Estimated by a model fitted to DFT

[ML-r2SCAN+rVV10] Tm(101̄0) on top of NaMgF₃(101) (remark: this method failed a lab check: work of separation): work of separation = 0.96 J/m²
[ML-r2SCAN+rVV10] SrHg(110) on top of Al(110): work of separation = 1.74 J/m²
[ML-r2SCAN+rVV10] CuCrO₂(11̄02) on top of PbSe(100): work of separation = 0.74 J/m²
[ML-r2SCAN+rVV10] cubic GeTe(110) on top of SrS₂(112): work of separation = 0.79 J/m²